Estimates, from a fitted model

# ML-estimated Knoop hardness [GPa]
Ti2Sn0.92Pt0.08C | 3.85
SmHo2Sn2 | 2.59
Ti3As4W4 | 8.4
Y2.98Nd0.02Ga5O12 | 14.8
Ni6BPt22 | 2.40
SSiTi | 6.6
Zr0.24Ta0.76B2 | 25.6
Yb6Eu5O15 | 7.8
Al3Sc0.5Y0.5 | 1.94
Hf2SSb | 4.61
Si0.22Ge0.78 | 7.8
Rb5Ni2Br9 | 0.66
Ba5CoSb3O12F3 | 3.92
In0.9244Al0.0486Te (Fm-3m, cubic) | 1.25
La6O (R-3m, rhombohedral) | 1.04
Cs2Ta2O3F6 | 2.95
TaTiVMoW | 5.7
Ga0.75Ge0.25 | 2.60
Al9.6Co20.4Cu15Fe15Ni40 | 2.57
Sr6Ni25S27 | 3.94
V7Si (Pm-3, cubic) | 9.6
CuNi2S3 (Pnma, orthorhombic) | 2.35
AgAlSi2O2Se4 | 3.40
K3O4P | 1.74
CeB2Sn2 | 6.1
NbCu2PbSe4 | 2.10
Fe0.6Co0.4 | 2.92
Sr2Nb | 0.80
CdNdAgS3 | 1.90
Ge4Zn2Ni | 5.0
Al1.2Fe0.8O3 | 14.1
Be3Al2Ge6O18 | 11.4